Machine-learning estimates, not calculations

[surrogate r2SCAN+rVV10] AlB2(10-12) [P6/mmm] with a Co(111) [Fm-3m] overlayer: interface separation energy = 3.88 J m-2
[surrogate r2SCAN+rVV10] PtO2(010) [Pnnm] with a LaSb(100) [Fm-3m] overlayer (remark: this method failed a lab check: work of separation): interface separation energy = 3.78 J m-2
[surrogate r2SCAN+rVV10] Nb(110) [Im-3m] with a Tm(0001) [P63/mmc] overlayer: interface separation energy = 3.25 J m-2
[surrogate r2SCAN+rVV10] YRh2(110) [Fd-3m] with an Au(100) [Fm-3m] overlayer: interface separation energy = 3.28 J m-2
[surrogate r2SCAN+rVV10] PdHg(101) [P4/mmm] with a Cs(110) [Im-3m] overlayer: interface separation energy = 1 J m-2
[surrogate r2SCAN+rVV10] Bi2GeO5(100) [Cmc21] with a Ta2Se(001) [P4/nmm] overlayer (remark: this method failed a lab check: work of separation): interface separation energy = 0.33 J m-2
[surrogate r2SCAN+rVV10] Cr3C2(001) [Pnma] with a SrNbO3(010) [Pnma] overlayer: interface separation energy = 3.56 J m-2
[surrogate r2SCAN+rVV10] Fm-3m Co2FeAl(100) on Fm-3m TbAs(100): interface separation energy = 3.18 J m-2